Q: What does ML-DFT (r2SCAN) give for Cu2P2Ti [No. 164]?
A: The interband contribution to ε2 at 2 eV is 19.

Task: estimate the ML-r2SCAN+rVV10 result for Bi4La3Pt4 [No. 71].
Answer: interband contribution to ε2 at 2 eV 17

Q: What does ML-DFT (r2SCAN) give for Al2Ca17Ir4Sn6 [No. 38]?
A: The interband contribution to ε2 at 2 eV is 16.

Q: What does ML-DFT (r2SCAN) give for CCo2Nb2Sc [No. 123]?
A: The interband contribution to ε2 at 2 eV is 24.